Estimated by a model fitted to DFT

formula	theory	remark	result
Sr2NBr(0001)/La3TaO7(110) junction	ML-r2SCAN+rVV10	-	work of separation (WoS) 0.82 J/m²
P63/mmc Nb2GaC(0001) on P63/mmc Ti2AlN(0001)	ML-r2SCAN+rVV10	-	work of separation (WoS) 5.96 J/m²
In(110)/MnTe(10-10) junction	ML-r2SCAN+rVV10	this method failed a lab check: work of separation	work of separation (WoS) 0.58 J/m²
NbIr3(100)/Mo(100) junction	ML-r2SCAN+rVV10	-	work of separation (WoS) 5.48 J/m²
VN(100)/SrSe(100) junction	ML-r2SCAN+rVV10	this method failed a lab check: work of separation	work of separation (WoS) 0.63 J/m²
Ti(0001) bonded to rhenium diboride-type ReB2(10−10)	ML-r2SCAN+rVV10	this method has passed no lab check, and failed one on pairs that react	interfacial cleavage energy 5.96 J/m²
NbPd3(101)/VB2(10-12) junction	ML-r2SCAN+rVV10	-	work of separation (WoS) 4.53 J/m²
Pm-3m HoMg(110) on Immm Rb2PtS2(001)	ML-r2SCAN+rVV10	this method failed a lab check: work of separation	work of separation (WoS) 0.54 J/m²